crystal, theory, remark, electron barrier from the first layer into the second [eV]
In0.3125Al0.6875As0.1875P0.8125/Al0.25Ga0.75As0.5625Sb0.4375 on InP(110), ML-HSE06+SOC, this method failed a lab check, 0.08